Estimates for ideal, clean interfaces

At the ML-estimated r2SCAN+rVV10 level, the Sr(111)/Al-terminated aluminium diboride-type AlB2(0001) interface (remark: this method has passed no lab check, and failed one on pairs that react) shows a work of separation of 1.4 J/m².

According to ML-estimated r2SCAN+rVV10, an AlTi4N3(0001)/Ba2TiO4(001) junction (remark: this method failed a lab check: work of separation) has a work of separation of 1.3 J/m².